Estimated by a model fitted to DFT

When CsCl-type TbZn(110) on rhombohedral B6As(10-11) is calculated with ML-estimated r²SCAN+rVV10 (remark: this method failed a lab check: work of separation), the work per unit area to separate the interface into two free surfaces is 3 J m-2.

We ran ML-estimated r²SCAN+rVV10 on hexagonal Na3P(0001) on hexagonal MoTe2(0001) and found that its work per unit area to separate the interface into two free surfaces is 0.4 J m-2.

When P42/nmc ZrO2(001) on Fm-3m NaI(100) is calculated with ML-estimated r²SCAN+rVV10, the work per unit area to separate the interface into two free surfaces is 0.3 J m-2.

When cubic Ar(100) on rhombohedral CaCN2(11-20) is calculated with ML-estimated r²SCAN+rVV10, the work per unit area to separate the interface into two free surfaces is 0.1 J m-2.

We ran ML-estimated r²SCAN+rVV10 on Imma BaAg2(011) on Pnnm RuP2(001) (remark: this method failed a lab check: work of separation) and found that its work per unit area to separate the interface into two free surfaces is 1.7 J m-2.

We ran ML-estimated r²SCAN+rVV10 on P4/mmm TiAl(101) on R-3m CuAlO2(01-12) (remark: this method failed a lab check: work of separation) and found that its work per unit area to separate the interface into two free surfaces is 1.7 J m-2.

When Pnma ThS2(100) on Fm-3m SnF3(100) is calculated with ML-estimated r²SCAN+rVV10, the work per unit area to separate the interface into two free surfaces is 0.8 J m-2.

When hexagonal WC(11-20) on α-V2C(110) is calculated with ML-estimated r²SCAN+rVV10, the work per unit area to separate the interface into two free surfaces is 5.8 J m-2.

We ran ML-estimated r²SCAN+rVV10 on marcasite-type CuSe2(010) on cubic Sc4C3(110) (remark: this method failed a lab check: work of separation) and found that its work per unit area to separate the interface into two free surfaces is 3.7 J m-2.

We ran ML-estimated r²SCAN+rVV10 on Im-3m Mo(110) on Fd-3m MgRh2O4(110) (remark: this method failed a lab check: work of separation) and found that its work per unit area to separate the interface into two free surfaces is 3.9 J m-2.

We ran ML-estimated r²SCAN+rVV10 on Cr(110) on PbO(001) (litharge structure) (remark: this method failed a lab check: a work of adhesion's change between two substrates) and found that its reversible work per unit area to separate the interface into two free surfaces is 0.8 J m-2.

When B2 TiTc(110) on orthorhombic Ca3AsN(100) is calculated with ML-estimated r²SCAN+rVV10 (remark: this method failed a lab check: work of separation), the work per unit area to separate the interface into two free surfaces is 1.1 J m-2.

We ran ML-estimated r²SCAN+rVV10 on the rhenium trioxide-structured ReO3(110)–Sr(111) interface (remark: this method has passed no lab check, and failed one on pairs that react) and found that its reversible work per unit area to separate the interface into two free surfaces is 2.6 J m-2.

When fcc Al(111) on hexagonal BeO(0001)A is calculated with ML-estimated r²SCAN+rVV10 (remark: this method failed a lab check: work of separation), the work per unit area to separate the interface into two free surfaces is 2 J m-2.

When tetragonal BiOI(001) on orthorhombic Sb2Se3(101) is calculated with ML-estimated r²SCAN+rVV10, the work per unit area to separate the interface into two free surfaces is 0.2 J m-2.

When hexagonal NbSe2(0001) on hexagonal Ta4AlC3(0001) is calculated with ML-estimated r²SCAN+rVV10, the work per unit area to separate the interface into two free surfaces is 2.3 J m-2.

We ran ML-estimated r²SCAN+rVV10 on P63/mmc Re(10-10) on R-3m TlBiTe2(0001) (remark: this method failed a lab check: work of separation) and found that its work per unit area to separate the interface into two free surfaces is 1.2 J m-2.

We ran ML-estimated r²SCAN+rVV10 on tetragonal V5Si3(110) on cubic TbNiSb(110) (remark: this method failed a lab check: work of separation) and found that its work per unit area to separate the interface into two free surfaces is 2.9 J m-2.

We ran ML-estimated r²SCAN+rVV10 on the zircon-structured HfSiO4(100)–K(110) interface (remark: this method failed a lab check: a work of adhesion's change between two substrates) and found that its reversible work per unit area to separate the interface into two free surfaces is 0.7 J m-2.

When the rock salt-structured NbC(001)–CuAu(101) interface is calculated with ML-estimated r²SCAN+rVV10 (remark: this method has passed no lab check, and failed one on pairs that react), the reversible work per unit area to separate the interface into two free surfaces is 2 J m-2.

When spinel ZnCr2O4(100) on orthorhombic BaTiO3(100) is calculated with ML-estimated r²SCAN+rVV10, the work per unit area to separate the interface into two free surfaces is 2 J m-2.

We ran ML-estimated r²SCAN+rVV10 on hexagonal Ru(10-10) on rhombohedral Y2C(0001) and found that its work per unit area to separate the interface into two free surfaces is 3.8 J m-2.

We ran ML-estimated r²SCAN+rVV10 on WC-type ZrTe(10-11) on cubic Pd16S7(110) and found that its work per unit area to separate the interface into two free surfaces is 3.2 J m-2.

We ran ML-estimated r²SCAN+rVV10 on tetragonal Mo5Si3(100) on rock-salt NaI(100) (remark: this method failed a lab check: work of separation) and found that its work per unit area to separate the interface into two free surfaces is 0.7 J m-2.